Estimated by a model fitted to DFT

monoclinic HfO2, Ca_Hf-Cd_Hf pair; surrogate HSE06 (remark: shallow levels aren't counted); (-4/-2) thermodynamic transition level above the valence band edge: 2.06 eV
zincblende SiC, B_C-Ge_Si pair; estimated HSE06; binding energy (positive if bound) for B_C^-1 + Ge_Si^0 -> (B_C-Ge_Si)^-1: 0.1 eV